Compound & Symmetry & Case & Functional & Remark & Result \\
\hline
ZnY2Se & Cmcm & - & ML-r²SCAN & - & CIE L* 73 \\
YHf6TeIr3Pd2 & P4mm & - & ML-r²SCAN & - & interband ε2 averaged over 800–2500 nm 33 \\
UMg6Ca9Si3N16 & P-3 & - & ML-r²SCAN & - & E(VB) − E(VB−1) 0.03 eV \\
YFeRu2 & Fm-3m & - & ML-r²SCAN & - & spin polarisation P(EF) -7 % \\
BiY3O6 & Ia-3 & - & ML-r2SCAN+rVV10 & - & density 6.3 g cm⁻³ \\
K2N2O5 & Pmc21 & - & ML-r²SCAN & - & cohesive energy 3.9 eV atom⁻¹ \\
CaSrBaSbAs & P1 & - & ML-r2SCAN+rVV10 and r2SCAN & - & hydrostatic d coefficient magnitude 1.9 pC/N \\
La4Al9Ni2Sb2 & P-42m & - & ML-r²SCAN & - & Curie-Weiss temperature θCW 42 K \\
BiAl5P4 & P21 & (10-2)-oriented surface & ML-r²SCAN & - & directionally averaged tensile surface stress 0.7 N/m \\
BiTeO4F & C2/m & - & ML-r²SCAN & - & estimated minimum vertical band gap in the presence of SOC 2.7 eV \\
Gd4Pt2O & I4/mmm & - & ML-r²SCAN & - & mean atomic volume 22 Å³/atom \\
PbThP2O8 & I-4m2 & - & ML-r²SCAN & - & spacing of the two lowest CBs 0.2 eV \\
CsCl-type HoMg(110) on top of tetragonal ThOTe(001) & - & - & ML-r2SCAN+rVV10 & - & potential step due to the interface dipole -0.8 eV \\
Al9Ba2Ca & Im-3m & - & ML-r²SCAN & - & shear sound velocity 3.3 km s⁻¹ \\
AlRuSrLa & R3m & - & ML-r2SCAN+rVV10 & - & density of states at the Fermi energy 0.63 per eV per atom \\
CsPaF6 & R-3 & - & ML-r2SCAN + spin-orbit coupling & - & VB spin splitting 0.0 meV \\
WPr2O6 & C2 & - & ML-r²SCAN & - & vibrational Helmholtz free energy at 600 K -62 meV/atom \\
Sb(0001) on Al-ended Nb2AlC(0001) (211 MAX structure) & - & - & ML-r2SCAN+rVV10 & this method failed a lab check & effective work of adhesion min(W_sep, 2γ_metal) 0.6 J/m² \\
C14H32Br6I2Se & P-1 & - & ML-r2SCAN+rVV10 & - & Pugh's ductility index (B/G) 2.1 \\
Zn3Au2 & I4/mmm & - & ML-r²SCAN & - & stiffness matrix element C66 35 GPa \\
Cs2PtCl4 & P4/mmm & - & ML-r2SCAN+rVV10 shifted to the HSE06 gap & - & no(589 nm) 1.7 \\
MgCa2Sr9S12 & P4/mmm & - & ML-r2SCAN+rVV10 & - & hole density-of-states effective mass 2.2 m₀ \\
MnPr2N3 & Immm & - & ML-r²SCAN & 4f moments left out & abs((N_↑ − N_↓)/(N_↑ + N_↓)) at EF 0 % \\
Al3AsSe3 & Pmm2 & - & ML-r2SCAN+rVV10 & - & mean atomic volume 24 Å³/atom \\
Ti4Rb2O9 & Pm & - & ML-r²SCAN & - & mean acoustic wave velocity 3.3 km s⁻¹ \\
LaPdAuSn & P-3m1 & - & ML-r²SCAN & - & DOS at EF 0.7 per eV per atom \\
Mn3CrB2 & P-1 & - & ML-revTPSS & - & maximum on-site magnetic moment 1.1 μ_B \\
ScCoPtSn & F-43m & - & ML-r²SCAN & - & abs((N_↑ − N_↓)/(N_↑ + N_↓)) at EF 44 % \\
SnRbCl3 & P21 & - & ML-HSE06 & - & estimated minimum vertical band gap in the presence of SOC 3.7 eV \\
NaSiB3O7 & P21 & - & ML-r2SCAN+rVV10 & - & density-of-states mass of conduction electrons 0.6 m₀ \\
BaNi2As2O8 & R-3 & - & ML-r2SCAN+U and HSE06 & - & n 1.8 \\
TiCd2O4 & P4322 & - & ML-HSE06 & - & net spin moment 0.00 μ_B/atom \\